These calculated values have been blurred a little, so none is exact

| crystal | symmetry | system | functional | remark | result |
|---|---|---|---|---|---|
| β-Ga₂O₃ | - | oxygen divacancy (VO–VO) | approximate HSE06 | - | E_b for v_O⁰ + v_O⁰ ⇌ (v_O–v_O)⁰ (> 0 is attractive) 0.2 eV |
| beta-Si₃N₄ | - | vacancy–phosphorus complex (VSi–PSi) | approximate HSE06 | the host may rearrange around P_Si–v_Si(-1); the host may rearrange around P_Si–v_Si(-2); P_Si–v_Si can rearrange into a lower defect | trap level E_t − E_v (-/2-) 3.2 eV |
| monoclinic HfO2 | P21/c | C on O's site next to Sr on Hf's site | approximate HSE06 | C_O–Sr_Hf(+4) may not be converged | trap level E_t − E_v (4+/2+) 2.18 eV |
| diamond-cubic Ge | - | hydrogen–phosphorus complex (Hᵢ–P_Ge) | approximate HSE06 | at or just beyond a band edge in HSE06 | trap level E_t − E_v (2+/0) -0.43 eV |